Estimated by a model fitted to DFT

crystal	space group	case	theory	remark	result
4H-SiC	-	complex of B replacing a Si atom and In on the Si site	estimated HSE06	shallow levels aren't counted	transition level above valence band (-1/-2) 1.15 eV
monoclinic HfO2	P21/c	Li interstitial paired with substitutional Ta on the Hf site at nearest-neighbour distance	ML-predicted HSE06	shallow levels aren't counted	+1/0 thermodynamic level below the CBM 0.91 eV
cubic yttrium oxide	-	pair made of an interstitial vanadium atom and an interstitial potassium atom	ML-predicted HSE06 hybrid DFT	-	association energy for E_F = E_v + E_g/2 (positive if bound) -0.44 eV
rhombohedral LaAlO3	-	Sb_La-V_La pair	surrogate HSE06	-	binding energy (positive if they attract) (Sb_La(+2) + v_La(-3) → Sb_La–v_La(-1)) 1.15 eV
α-quartz SiO2	-	interstitial K next to interstitial K	surrogate HSE06	-	binding energy (positive if they attract) (Fermi level at the conduction band's bottom) -0.3 eV
c-In2O3	-	Ba on In's site next to Ga on In's site	ML-HSE06	shallow levels aren't counted	ε(+1/0) above the valence band maximum 0.6 eV
ZB GaAs	-	Zn at a site normally held by Ga and the Cu interstitial on neighbouring sites	ML-HSE06	-	binding energy evaluated at mid-gap 0.51 eV
wurtzite ZnO	P63mc	H atom at an interstitial site beside a Br atom occupying an O site	surrogate HSE06	-	binding energy (positive if they attract) (Br_O(+1) + H_i(+1) → Br_O–H_i(+2)) -0.5 eV
wurtzite AlN	-	Si on Al's site next to interstitial Cl	surrogate HSE06	-	binding energy when E_F lies at mid-gap -0.02 eV
monoclinic Ga2O3	-	substitutional Ca on the Ga site with the V_O defect as its nearest neighbour	ML-estimated HSE06	-	charge-neutral pair binding energy 2.38 eV
wurtzite GaN	-	complex of aluminum substituting for gallium and chlorine on the nitrogen site	ML-predicted HSE06	-	reaction energy gain for Al_Ga(0) + Cl_N(0) → Al_Ga–Cl_N(0) 0.15 eV
zinc-blende InP	F-43m	Ge in place of one In atom paired with a Sn_In substitution	ML-predicted HSE06	-	binding energy (positive if they attract) (Ge_In(+1) + Sn_In(+1) → Ge_In–Sn_In(+2)) -0.3 eV
CaF2	Fm-3m	P_Ca-H_i complex	surrogate HSE06	-	binding energy (positive if they attract) (P_Ca(+1) + H_i(+1) → P_Ca–H_i(+2)) 0.65 eV
zinc-blende ZnSe	-	nearest-neighbour pair of a single Se interstitial and the Nb-on-Zn substitution	ML-predicted HSE06	shallow levels aren't counted	ε(+1/0) − E_V 1.86 eV
ceria (CeO2)	Fm-3m	nearest-neighbor pair of beryllium at a cerium site and a barium atom occupying a cerium site	ML-predicted HSE06	-	binding energy (positive if they attract) (Ba_Ce(-2) + Be_Ce(0) → Ba_Ce–Be_Ce(-2)) 1.19 eV
α-quartz GeO2	-	substitutional La on the Ge site directly beside the Mg_Ge substitutional defect	ML-estimated HSE06	-	binding energy (positive if they attract) (La_Ge(-1) + Mg_Ge(-1) → La_Ge–Mg_Ge(-2)) 0.34 eV